Estimates, from a fitted model

Columns: ML-estimated energy gap [electron volts]; ML-estimated thermal conductivity k [W/m·K]
NiSbO3 2.40 5.0
Nb$_{0.95}$Ta$_{0.05}$O$_{2}$ 0.56 2.7
C2 In2Ag2Te3S 1.15 0.73
CsNa11V4O16 3.65 1.8
Rb$_{0.95}$Cs$_{0.05}$BiSe$_{2}$ 0.94 0.62
BaNa2Li2Ge3Se9 2.21 0.67
SnCu$_{2}$O$_{4}$ 1.96 5.8
YO$_{0.63}$N$_{0.07}$H$_{1.6}$ 2.85 3.1